Learned estimates of DFT results for materials that may not exist

Within ML-r2SCAN+rVV10 with HSE06 band edges, Pm-3m Ca3SnO(110) on R-3 Ba2BiSbO6(11-20) is found to have a valence offset (film less substrate) of 2.71 eV.
a ruthenium diselenide (100)/tetragonal lead titanate (100) stack was studied in ML-r2SCAN+rVV10 with HSE06 band edges, where its valence offset (film less substrate) equals -0.10 eV.